Estimates for ideal, clean interfaces

Within surrogate r2SCAN+rVV10, I41/a SrZnF4(112) on I41/a SrWO4(112) is found to have an ideal work of separation of 1.18 J m-2.